Neural-network predictions (not simulated directly):

formula	space group	functional	reflectivity at 550 nm [%]
Hf2ZrCoB3	Cmcm	ML-r2SCAN meta-GGA	47.4
Ca4 In2 Si1	#164	ML-r2SCAN meta-GGA	55.3
Cu8 Ge1 O2	#12	ML-r2SCAN meta-GGA	50.1
Pd2 Pt1 Sc3	#123	ML-r2SCAN meta-GGA	45.5
Ba2 Cu1 Ge1 Si6	#166	ML-r2SCAN meta-GGA	47.4
Ag6 Al12 Ba18 Pd3 Pt11	#107	ML-r2SCAN meta-GGA	49.7
Fe1 Rh1 Y1 Zr1	#216	ML-r2SCAN meta-GGA	50.2
Au3 Pt1 Sn4 Sr2	#115	ML-r2SCAN meta-GGA	52.8
InSb14Zn	Pmma	ML-r2SCAN meta-GGA	74.5
Mg3PdPt2	Cmmm	ML-r2SCAN meta-GGA	62.6
MoNiRuIr	Pmmm	ML-r2SCAN meta-GGA	70.2
Au8 Ca3 Mg9 Ni2 Pd6	#162	ML-r2SCAN meta-GGA	64.4
Au3 Mg3 Zn2	#162	ML-r2SCAN meta-GGA	76.4
Cu1 Ga4 Mg1 Mn1 Ni2	#166	ML-r2SCAN meta-GGA	56.6
WPtSe	P4/nmm	ML-r2SCAN meta-GGA	49.4
Ag1 Ba2 Fe2 Ni1	#187	ML-r2SCAN+rVV10	48.7
Ge4 In15 Mg1	#123	ML-r2SCAN meta-GGA	87.1
B8 Cr5 V5 Y4	#69	ML-r2SCAN meta-GGA	50.3
Ir4 La1 Si6	#121	ML-r2SCAN meta-GGA	40.8
Mg2 Sb1 Zr1	#47	ML-r2SCAN meta-GGA	47.8
Ru8 Sn5 Ta3	#123	ML-r2SCAN meta-GGA	50.8
uranium trisilicide	#221	ML-r2SCAN meta-GGA	60.5
Ge21 Ir7 Mg3 Rh1	#63	ML-r2SCAN meta-GGA	47.9
Mg3ZrCr3Ir24Pd12	Pnnm	ML-r2SCAN meta-GGA	68.6